# Learned estimates of DFT results (not first-principles results)

a-MgO-WO3 (39 mol% WO3, balance MgO); ML-DFT-r2SCAN (remark: a learned potential made the glass); static dielectric constant ε0 10.8
P4/mmm MnPt(001) on R-3m Bi2Te3(0001); ML-r2SCAN+rVV10 with HSE06 band edges (remark: this method failed a lab check); Ec − EF at the interface -0.77 eV